These calculated values have been blurred a little, so none is exact

At the approximate r2SCAN level, Be migration by the interstitial mechanism in AlAs (space group F-43m) (zinc-blende, charge +2) shows a migration barrier for 3D diffusion of 0.97 eV.

At the approximate HSE06 level, Sr on Hf's site next to W on Hf's site in monoclinic HfO2 (space group P21/c) (remark: the host may rearrange around Sr_Hf(0)) shows a pairing energy for neutral defects (positive means attraction) of 5.4 eV.

At the approximate HSE06 level, a P–H defect pair (P_{Si}–H_{i}) in Si shows a pairing energy for P_{Si}[+] + H_{i}[-] → (P_{Si}-H_{i})[0] (positive means attraction) of 1.01 eV.

At the approximate HSE06 level, Al on Zr's site next to Si on Hf's site in HfZrO4 (space group Pc) (an ordered alloy) (remark: some electrons of Al_Zr–Si_Hf(-2) may be the host's own) shows a (2-/-) charge transition level above the VBM of 5.26 eV.

According to approximate HSE06, a Cd–F defect pair (Cd_{Ga}–F_{N}) in GaN (gallium nitride) has a (-/+) charge transition level above the VBM of 3.68 eV.

At the approximate HSE06 level, In on Zn's site next to a vacancy of Se in zinc-blende ZnSe (space group F-43m) shows a (-/+) charge transition level above the VBM of 2.21 eV.

According to approximate HSE06, a Ga–Si defect pair (Ga_{Al}–Si_{Al}) in θ-Al2O3 (space group C2/m) has a pairing energy for neutral defects (positive means attraction) of 0.34 eV.

At the approximate HSE06 level, a N–vacancy defect pair (N_{O}–Va_{Sc}) in cubic O3Sc2 shows a pairing energy for neutral defects (positive means attraction) of 4.5 eV.